Output of a DFT surrogate for known or invented materials.

Q: What does ML-r²SCAN give for the (10-11) face of Al1 Os3 Zr2 (R-3m)?
A: The energy of hydrogen adsorption with the regularized-restored SCAN (r²SCAN) functional is -0.85 eV.

Q: What does ML-r²SCAN+rVV10 give for Mo (110) in contact with corundum-type In<sub>2</sub>O<sub>3</sub> (01−12) (remark: this method failed a lab check)?
A: The separation work is 2.88 J m⁻².

Q: What does ML-r²SCAN+rVV10 give for orthorhombic NbB (001) on a rhombohedral Bi<sub>2</sub>Te<sub>3</sub> (0001) substrate (remark: this method failed a lab check)?
A: The ideal work of separation (W<sub>sep</sub>) is 1.48 J m⁻².

Q: What does ML-r²SCAN give for Cu4 Hf1 Zn4 (I4/mmm)?
A: The Drude plasma energy ħΩ_p is 5.46 eV.

Q: What does ML-r²SCAN give for a dilute Cu solute in Ti (P63/mmc)?
A: The enthalpy of dissolution of the solute from its elemental form is 0.38 eV.

Task: estimate the ML-r²SCAN result for a dilute Mg solute in Ba (P63/mmc).
Answer: enthalpy of dissolution of the solute from its elemental form 0.28 eV

Q: What does ML-r²SCAN with HSE06 band edges give for Mo incorporated on the As sublattice in Al1 As1 (F-43m) (remark: further charges may be stable)?
A: The (+/0) thermodynamic transition level above the valence band edge is 0.64 eV.

Task: estimate the ML-HSE result for C2 Pb1 Si1 (P3m1).
Answer: predicted electronic band gap 1.56 eV

Task: estimate the ML-r²SCAN result for the (100) surface of Hf8Nb4Ge3C6 (P-4m2).
Answer: surface energy per unit area 2.12 J m⁻²

Q: What does ML-r²SCAN give for the (103) face of Ni1 Sc2 Y1 (Pnma)?
A: The surface energy per unit area is 1.32 J m⁻².

Q: What does ML-r²SCAN with HSE06 band edges give for the Si (001)/YZn interface (remark: this method failed a lab check)?
A: The electron injection barrier is 0.10 eV.

Task: estimate the ML-r²SCAN+rVV10 result for hexagonal Re (10-10) on a cubic K<sub>2</sub>Se (110) substrate, fit 2 (remark: this method failed a lab check).
Answer: ideal work of separation (W<sub>sep</sub>) 1.20 J m⁻²

Q: What does ML-r²SCAN, quasi-harmonic to first order give for Na2 O4 W1 (P1)?
A: The mean linear thermal expansion coefficient at 300 K from r2SCAN is 22.8 ×10⁻⁶ K⁻¹.

Task: estimate the ML-r²SCAN+rVV10 result for Mn1 O5 Ta1 Te1 (P-1).
Answer: ΔH<sub>f</sub> -2.15 eV atom⁻¹

Task: estimate the ML-r²SCAN+U result for Ag2 Cu1 O4 Ti1 (P2/m).
Answer: effective mass of electrons 1.63 m₀

Task: estimate the ML-r²SCAN+rVV10 result for a neutral Te-site vacancy in Ga2 Se2 Te1 (I4<sub>1</sub>md) (under tellurium-rich conditions).
Answer: formation energy 2.29 eV

Q: What does ML-r²SCAN with HSE06 band edges give for the GaN (000-1)/V<sub>3</sub>Si interface (remark: this method failed a lab check)?
A: The electron injection barrier is 0.78 eV.

Q: What does ML-r²SCAN give for lanthanum in cobalt at 800 K?
A: The Gibbs energy of GB segregation is -1.97 eV.

Task: estimate the ML-HSE result for Ba1 Cu1 Ga5 Pt1 (Imm2).
Answer: predicted electronic band gap 0.00 eV

Q: What does ML-r²SCAN give for B1 Cu1 Ta4 (C2/m)?
A: The predicted electronic band gap is 0.00 eV.

Q: What does ML-r²SCAN+rVV10 give for Ac2 Ag1 F1 O3 (P2<sub>1</sub>)?
A: The hole effective mass is 2.26 m₀.

Task: estimate the ML-HSE06 + SOC result for the CdSe/GaP<sub>0.625</sub>As<sub>0.375</sub> interface, coherently strained to (110)-oriented GaAs (remark: this method failed a lab check).
Answer: valence band offset (CdSe relative to GaAs<sub>0.375</sub>P<sub>0.625</sub>) -0.30 eV

Q: What does ML-r²SCAN give for NiAg2V4O12 (P4/nbm)?
A: The ΔH<sub>f</sub> is -2.02 eV atom⁻¹.

Q: What does ML-r²SCAN give for the amorphous Al<sub>2</sub>O<sub>3</sub>–Pt<sub>3</sub>Cr interface (remark: a learned potential made the glass; this method failed a lab check)?
A: The WF_eff is 5.07 eV.